## CoCu2Ge7 (I4/mmm)
ML-r²SCAN results
E_f: 0.18 eV/atom

## CaMg15C8 (F-43m)
ML-r²SCAN results
static k value: 25.4

## Hf4VRu3 (Pmmm)
ML-r²SCAN results
estimated energy band gap: 0.00 eV

## K2AlScS4 (I-4)
ML-r2SCAN+rVV10 results
bulk elastic modulus: 30.1 GPa

## a-In–As–Sb–S (7 at.% In, 10 at.% As, 26 at.% Sb and 57 at.% S)
ML-r2SCAN+rVV10 results
remark: a learned potential made the glass
energy of formation: -0.22 eV/atom

## BaAl4Te7 (Pmn21)
ML-r2SCAN+rVV10 results
bulk elastic modulus: 23.6 GPa

## LiCaPaS4 (Imma), temperature: 300
ML-r²SCAN results
κ_L (avg., isotopically pure, 300 K, r2SCAN-BTE): 4.1 W/(m·K)

## ZrCo2Al (001) (Pmma)
ML-RPBE results
adsorption energy of atomic nitrogen at the GGA-RPBE level: -1.05 eV

## NaBaHoF6 (P-31c)
ML-r²SCAN results
electron band mass: 0.56 m₀

## ordered NaGa0.5Al0.5Te2 (Pc), neutral Ga-site vacancy, Ga-rich growth conditions
ML-r²SCAN results
defect formation energy: 2.98 eV

## amorphous S48Ge39Lu13 oxide
ML-r2SCAN+rVV10 results
remark: a learned potential made the glass
energy of formation: -2.00 eV/atom

## Ba2Ir3PtTl2In2 (103) (Pm)
ML-r²SCAN results
specific surface energy: 0.84 J m-2

## monoclinic InGa3N4(010) [wurtzite (11-20)] deposited on CsCl-type TlCl(100)
ML-r2SCAN+rVV10 results
remark: this method failed a lab check
work of separation per unit area: 0.53 J m-2

## VPt2 (I4/mmm)
ML-r²SCAN results
Drude plasma energy ħΩ_p: 4.87 eV

## CuVCl4 (P-1)
ML-r2SCAN+U+rVV10 results
electron band mass: 6.5 m₀

## 1T-TaSe2–single-layer WSi2N4 interface
ML-r2SCAN+rVV10 with HSE06 band edges results
remark: this method failed a lab check
Φ_Bn: 2.01 eV